ML-r2SCAN+U predicts that AgBa2F12Ni3 (C2/m) has a maximum integrated spin magnetization within an atomic sphere of 1.74 Bohr magnetons.
ML-DFT-r2SCAN gives Ir2LaNbTa (C2/m) a maximum integrated spin magnetization within an atomic sphere of 0.23 Bohr magnetons.
ML-DFT-r2SCAN predicts that MnN2Th4 (Cmcm) has a maximum integrated spin magnetization within an atomic sphere of 3.23 Bohr magnetons.
ML-r2SCAN+U gives F10GeMn2 (P-1) a maximum integrated spin magnetization within an atomic sphere of 3.37 Bohr magnetons.